A fitted model's guesses for possibly hypothetical materials:

We ran ML-r2SCAN+rVV10 on the rhombohedral Ba₃V₂O₈ (0001)/cubic ZnAl₂O₄ (100) interface (remark: this method failed a lab check) and found that its work of separation is 1.37 J/m^2.
We ran ML-r2SCAN+rVV10 with HSE06 band edges on the Li₂O (111)/Rh (001) interface and found that its barrier height Φ_Bn is 4.39 eV.
When Li2PtS2 (Immm) is calculated with ML-r²SCAN, the E_f is -1.06 eV atom⁻¹.
We ran ML-r²SCAN on the (01-18) surface of YTh4N5 (R-3m) and found that its energy of adsorption of CO (r²SCAN meta-GGA) is -1.87 eV.
When Fm-3m AgCl(110) on P42/mnm GeO2(110) is calculated with ML-r2SCAN+rVV10 with HSE06 band edges, the barrier height for holes going from AgCl to GeO₂ is 2.15 eV.
We ran ML-r2SCAN with hybrid band edges on the interface between amorphous Lu₂O₃ and single-layer WS₂ (remark: a learned potential made the glass; this method failed a lab check) and found that its conduction band offset (Lu₂O₃ minus WS₂) is 2.80 eV.
When non-crystalline Ga₂₆Sb₁₀Te₆₄ is calculated with ML-r2SCAN+rVV10 (remark: a learned potential made the glass), the density (d) is 5.49 g/cm³.
We ran ML-r2SCAN with HSE06 band edges on zirconium on the indium site (Zr(In)) in ordered In₀.₂₅Al₀.₇₅N (#31) (remark: further charges may be stable) and found that its (1+/0) defect level above the top of the valence band is 3.70 eV.